| crystal | space group | functional | remark | predicted band-gap energy [eV] |
|---|---|---|---|---|
| Dy<sub>8</sub>Bi<sub>3</sub>SbAs<sub>3</sub>C | P2/m, No. 10 | ML-hybrid DFT (HSE06) | 4f levels left out | 0.00 |